The following values are all machine-learning estimates of the named functional's results, rather than calculations or measurements. Some random noise has been added.

With the estimated HSE06 functional, the binding energy of the added interstitial for the Co interstitial added to a vacancy decorated with one Be on adjacent substitutional sites in Ge (Fd-3m) (remark: all defects neutral) works out to about 3.43 eV.
Entry for an extra Nb atom between lattice sites at the plane of contact between Ti and Ge(110) (remark: an idealized interface): estimated r2SCAN segregation energy = -3.14 eV.
Turning to a single Ag atom replacing Ge directly beside a single Au interstitial in Ge (Fd-3m), the estimated HSE06 binding energy (neutral pair relative to its separate neutral parts, positive if bound) amounts to 1.46 eV.
Estimated total association energy (energy released when the vacancy and all dopants come together, all species neutral) for the dopant-decorated vacancy PBeV in germanium (estimated HSE06): 1.9 eV.
The table lists the estimated r2SCAN interfacial dopant segregation energy for LaGe on SiGe(110) with one Al atom in an interstitial position at the interface (remark: an idealized interface) as -2.95 eV.
Estimated r2SCAN best-site segregation energy for a substitutional C atom at the Si(001) face beneath a layer of TiRu (remark: an idealized interface): about -0.81 eV.
The predicted film-substrate work of separation (including relaxation, with the impurity remaining on the surface where it is more stable) for IrO2(101) (rutile structure) coated with Cu3Au(111), with a sheet density of 1.0e15 Cr atoms per cm² at the boundary (remark: not checked against measurements), using estimated r2SCAN, is 2.26 J/m2.
